Machine-learning estimates, not calculations

compound; space group; system; functional; remark; result
hexagonal GaN; -; Si_Ga-Vac_Ga; ML-HSE06 hybrid DFT; -; association energy (neutral defects, energy cost of separating the pair) 2.66 eV
cubic O3Sc2; -; Ge_Sc-Ge_Sc; ML-predicted HSE06 hybrid DFT; shallow levels aren't counted; ε(4-/2-) − E_v 5.62 eV
ferroelectric orthorhombic HfO2; -; Se_O-Vac_Hf; estimated HSE06 hybrid DFT; shallow levels aren't counted; ε(2-/0) − E_v 2.5 eV
sinoite (N2OSi2); -; Ta_Si-Vac_O; surrogate HSE06 hybrid DFT; -; association energy (Ta_Si^{1-} + Vac_O^{1-} ⇌ (Ta_Si–Vac_O)^{2-}, energy cost of separating the pair) 1.88 eV
diamond cubic Si; -; Mg_Si-H_i; ML-HSE06 hybrid DFT; -; association energy (Mg_Si^{2-} + H_i^{1+} ⇌ (Mg_Si–H_i)^{1-}, energy cost of separating the pair) 1.76 eV
AlAs; F-43m; Ta migration by the interstitial mechanism, zinc-blende, charge +3; ML-r2SCAN meta-GGA; -; migration barrier 1.76 eV
baddeleyite (O2Zr); -; Cl_O-Re_Zr; surrogate HSE06 hybrid DFT; shallow levels aren't counted; ε(2-/1-) − E_v 4.84 eV
cubic SZn; -; C_Zn-H_i; ML-HSE06 hybrid DFT; shallow levels aren't counted; ε(1-/1+) − E_v 2.23 eV